Estimates for ideal, clean interfaces

P213 RuSi(110) on Fm-3m RbH(110) by ML-r2SCAN+rVV10 => work of separation 1.1 J/m²
P4/mmm CuAu(110) on Fd-3m MgCu2(111) by ML-r2SCAN+rVV10 => work of separation 2.9 J/m²
hexagonal cadmium(0001)/CsCl-type VTc(111) interface by ML-r2SCAN+rVV10 => work of separation 2.6 J/m²
orthorhombic dinickel silicide (100)/cubic sodium fluoride (100) interface by ML-r2SCAN+rVV10 (remark: this method failed a lab check: work of separation) => work of separation 0.8 J/m²
vanadium(110) bonded to rhombohedral trifluoride-type aluminum fluoride (01−12) by ML-r2SCAN+rVV10 (remark: this method failed a lab check: a work of adhesion's change between two substrates) => work of separation 1 J/m²
monoclinic Ta₆S(001)/cubic iron(111) interface by ML-r2SCAN+rVV10 => work of separation 4.8 J/m²
tetragonal titanium diantimonide (112)/cubic thorium dioxide (110) interface by ML-r2SCAN+rVV10 (remark: this method failed a lab check: work of separation) => work of separation 1.1 J/m²
orthorhombic antimony trisulfide (101)/tetragonal copper indium sulfide (110) interface by ML-r2SCAN+rVV10 => work of separation 0.4 J/m²
Pm-3m VIr3(100) on I4/mmm HfH2(101) by ML-r2SCAN+rVV10 => work of separation 4.4 J/m²
cubic zirconium carbide (100)/rhombohedral ZnPdF₆(01-12) interface by ML-r2SCAN+rVV10 (remark: this method failed a lab check: work of separation) => work of separation 2.9 J/m²
hexagonal magnesium(10-10)/hexagonal scandium oxysulfide (0001) interface by ML-r2SCAN+rVV10 (remark: this method failed a lab check: work of separation) => work of separation 0.7 J/m²
monoclinic Zn₃Mo₂O₉(001)/rhombohedral RbDyS₂(0001) interface by ML-r2SCAN+rVV10 => work of separation 0.5 J/m²